- a-Al0.51Ba0.31Hf0.18O1.44: ML-r²SCAN (remark: a learned potential made the glass) εs 11.8
- MgCu2Zn [Cmcm]: ML-r²SCAN incompressibility 95 GPa